Formula, Symmetry, System, Functional, Remark, Result
monolayer h-BN on ZrN(100), -, -, ML-r²SCAN+rVV10 with HSE06 band edges, this method failed a lab check, electron barrier 0.72 eV
Y3Ru4Co, #166, -, ML-DFT-r2SCAN, -, bulk modulus 138 GPa
NdEu3Zn10Sn6, #35, -, ML-DFT-r2SCAN, -, formation energy -0.42 eV/atom
ZrOS, P213, "F on S's site, in the growth that favours it most", ML-r²SCAN with HSE06 band edges, further charges may be stable, formation energy with Fermi level in mid gap 0.07 eV
melt-quenched amorphous Ge32As8S60, -, -, ML-r²SCAN+D3, a learned potential made the glass, formation energy -0.22 eV/atom
BaCu2GeS4, #23, -, ML-DFT-r2SCAN, -, static dielectric constant 10.5
HgGaPS, #160, "Hg_{Ga} defect, at the allowed chemical potentials that minimize its formation energy", ML-r²SCAN+rVV10 with HSE06 band edges, further charges may be stable, formation energy with Fermi level in mid gap 0.96 eV
Hf2SnO5, Cmmm, -, ML-r²SCAN+U, -, electron effective mass 0.55 m_e
Sr2NiUO6, #14, (10-2) slab, ML-r²SCAN+U, -, ionization potential 4.70 eV
interface between nickel monoaluminide (110) and lithium metasilicate-type lithium metasilicate (100), -, -, ML-r²SCAN+rVV10, this method failed a lab check, work of separation 0.50 J/m²
"trigonal lanthanum oxysulfide (0001) with a fcc platinum (100) overlayer, fit 2", -, -, ML-r²SCAN+rVV10, this method failed a lab check, work of separation 1.57 J/m²
C32H28F6N8O4Zn, #2, S_{F} defect, ML-DFT-HSE06, further charges may be stable, transition level above valence band (+1/0) 1.78 eV
monoclinic Ba2ZnO3 (001) with an orthorhombic strontium hafnate (010) overlayer, -, -, ML-r²SCAN+rVV10 with HSE06 band edges, -, valence offset (film less substrate) -0.22 eV
Zr8Ni3Au, #21, -, ML-DFT-r2SCAN, -, formation energy -0.28 eV/atom
"Bi0.5Y0.5InO3/potassium tantalate interface, strained to KTaO3 (001)", -, -, an ML model of a dielectric-dependent hybrid with spin–orbit coupling, this method failed a lab check, hole barrier from the first layer into the second 0.90 eV
CaCuBi, #216, -, ML-PBEsol with spin–orbit coupling, -, resistivity at 300 K 34.0 μΩ cm